1. Zr2Co2SnTe (R3): ML-HSE estimated E$_{gap}$ 1.50 eV
2. calcium magnesium beryllium hydride (CaMgBe$_{2}$H$_{8}$) (P$\bar{3}$, #147): ML-HSE estimated E$_{gap}$ 5.21 eV
3. HgMo4Se8 (Amm2): ML-HSE estimated E$_{gap}$ 1.15 eV
4. ZnSiP$_{2}$ (I$\bar{4}$2d, #122): ML-G0W0 with spin-orbit coupling estimated E$_{gap}$ 2.11 eV
5. CsRbTe (P4/nmm): ML-HSE06+D3 estimated E$_{gap}$ 2.77 eV
6. CMnN2 (Pnma): ML-HSE estimated E$_{gap}$ 2.83 eV
7. sodium molybdenum oxide (Na$_{2}$Mo$_{2}$O$_{7}$) (C2/m, #12): an ML model of an optimally tuned hybrid with spin-orbit coupling estimated E$_{gap}$ 6.43 eV
8. SiPo$_{7}$O$_{16}$ (C2, #5): ML-HSE estimated E$_{gap}$ 3.84 eV